Neural-network predictions (not calculations)

formula	space group	system	theory	remark	result
InPt2Tm2	P4_2/mnm, no. 136	-	ML-PBEsol	4f levels left out	estimated band gap 0.0 eV
Sr4Te3S	P2/c	neutral S vacancy, S-rich	ML-r²SCAN+rVV10	-	formation energy 5.4 eV
melt-quenched amorphous Si0.82La0.18OxNy (N/(N+O) = 0.22)	-	-	ML-HSE06	a learned potential made the glass	estimated gap with tail states 4.7 eV
IF3	P-1, no. 2	-	ML-r²SCAN+rVV10	-	bulk modulus 19 GPa
BeYCsTe3	Cmcm, no. 63	-	ML-r2SCAN	-	electronic permittivity by r2SCAN 5.8
SnMoNb6	Pm-3, no. 200	-	ML-r2SCAN	-	estimated band gap 0.0 eV
ZrYSbO6	P-31c, no. 163	-	ML-r2SCAN	-	hole mass 5 m_e
Al2BeGeSb4(102) surface	I-42m, no. 121	-	ML-r2SCAN	-	ionization potential 4.9 eV
Ga15LaGe16O48	P312	-	ML-r2SCAN	-	formation energy -1.9 eV/atom
MgAg3Sr	P6_3/mmc, no. 194	-	ML-r2SCAN	-	estimated band gap 0.0 eV
Zr10C7	C2/m	(131) surface	ML-LDA	-	surface energy 2.0 J/m2
InScPt2Te5	P-3m1, no. 164	-	ML-r2SCAN	-	shear modulus 15 GPa
Na(110) on top of delafossite-type PtCoO2(01−12)	-	-	ML-r²SCAN+rVV10	this method failed a lab check	work of separation 1.8 J/m²
a-Co31Fe38Si23Ta8	-	-	ML-r2SCAN	a learned potential made the glass; the modulus is about 15% above a fully relaxed glass's	Young's modulus 172 GPa
Mg3Sr3As2N2	Pc, no. 7	carriers: holes	ML-HSE06 with spin-orbit coupling where it matters, averaged at 300 K, over all directions	-	mean hole mass in HSE06 0.7 mₑ
antifluorite Na2O(110)/hexagonal SrAgP(10-14)	-	-	ML-r²SCAN+rVV10 with HSE06 band edges	-	valence offset (film less substrate) -3.3 eV
Ca2Cs3F7	I4/mmm, no. 139	-	ML-HSE06	-	electronic permittivity 2.2
amorphous Hf0.7P0.3O2.15 on monolayer WSe2	-	-	ML-r²SCAN with hybrid band edges	a learned potential made the glass; this method failed a lab check	electron barrier 1.7 eV
Si8H16CuN8Pt	P-1	-	ML-r²SCAN+rVV10	-	hole mass 8 m_e
CrTa6Sb3C3Se3	P4/mmm, no. 123	-	ML-HSE06	-	estimated band gap 0.0 eV
tetragonal Nd2O2Te(103) on top of orthorhombic YF3(010)	-	-	ML-r²SCAN+rVV10	this method failed a lab check	work of separation 0.8 J/m²
InSb/MgTe (substrate: In0.375Ga0.625Sb(001))	-	-	ML-HSE06 with spin–orbit coupling	this method failed a lab check	hole barrier from the first layer into the second 1.6 eV
a-B12Co60Si9Y19	-	-	ML-r2SCAN	a learned potential made the glass	density 6.7 g/cm³
Mn13Co13Pd4	Pnnm	-	ML-r2SCAN	-	estimated band gap 0.0 eV
LaCsSiO4	P2_1/m, no. 11	-	ML-r2SCAN	-	electron effective mass 0.7 m_e
Ga6CdGe3Te3S(10-10) surface	P3m1, no. 156	-	an ML model of the study of adsorption in HSE06 (starting from r²SCAN's structures)	-	adsorption energy of S by HSE06 -0.2 eV
a-Al2O3 with a crystalline Be3ZrN4 metal gate, interfacial oxygen 7 nm⁻²	-	-	ML-r2SCAN	a learned potential made the glass	unrelaxed work of separation 3.0 J/m²
RhSb2(100) surface	Pnnm, no. 58	-	ML-r2SCAN	-	surface energy 1.0 J/m2
PAsO3	R-3c, no. 167	-	ML-r²SCAN+U, with HSE06's ε∞	-	static dielectric constant 7
Ga2Co3Ge(131) surface	Cmmm, no. 65	-	ML-r2SCAN	-	work function 4.7 eV
Zn31HgO16Se16	C2, no. 5	Se and O on each other's sites, charge: 0	ML-r2SCAN	-	energy to exchange two nearby atoms 0.5 eV
amorphous Si59Al23Mg18 oxide	-	-	ML-r2SCAN	a learned potential made the glass	estimated gap with tail states 4.5 eV